Machine-learning estimates, not calculations

When the 1NN complex of Sb occupying one Al site with a single Hf atom replacing Al in θ-Al2O3 is calculated with ML-predicted HSE06 (remark: shallow levels aren't counted), the transition level above valence band (+1/0) is 5.24 eV. We ran ML-HSE06 on As on O's site next to N on O's site in monoclinic HfO2 (remark: shallow levels aren't counted) and found that its transition level above valence band (0/-2) is 3.16 eV. When Fe occupying one Al site with Zn occupying one Al site as its nearest neighbour in wurtzite AlN is calculated with surrogate HSE06 (remark: shallow levels aren't counted), the +1/0 level, VBM-referenced is 0.23 eV. We ran ML-HSE06 on the Ag-on-Si substitution immediately neighbouring Lu at a site normally held by Si in diamond cubic Si (Fd-3m) (remark: shallow levels aren't counted) and found that its transition level above valence band (0/-1) is 0.84 eV. When B at a Si site paired with Mg at a C site in 4H-SiC is calculated with surrogate HSE06 (remark: shallow levels aren't counted), the -1/-2 level, VBM-referenced is 2.3 eV. When Fe at a site normally held by Zr and Ag occupying one Hf site on neighbouring sites in HfZrO4 (Pc) (an ordered alloy) is calculated with ML-predicted HSE06 (remark: shallow levels aren't counted), the -2/-3 thermodynamic level (from VBM) is 1.73 eV.